Estimates, from a fitted model

# ML-estimated electrical resistivity [μΩ·cm]
FeCoS | 190
LuAs2Fe2 | 220
Cr9Fe2Ba | 160
Mn3Ru2Ge3 | 220
AgC6 (P6/mmm) | 13
As12LuOs4 (Im-3) | 490
Ti5.064Ge2.559Al0.2639Cu0.1131 | 110
Fe2Al9Ce (P6/mmm) | 90
SiMo2B2 | 47
CrGeTe5 (Cmcm) | 130
Fe2BaSi9 | 170
Rh2ScGe2 (I4/mmm) | 54
Sm2TePd2 | 90
Au2Pb0.8559In0.0951 | 42
CoAl3Eu2 | 110
Bi2Ba | 130
Zr4Al7Ge6 (Im-3m) | 36
Al3Te | 30
TlSb2 | 140
AgNdGe | 130
AgB2 | 17
MgSi | 44
Li3Lu3Fe4Si10Ta4 | 120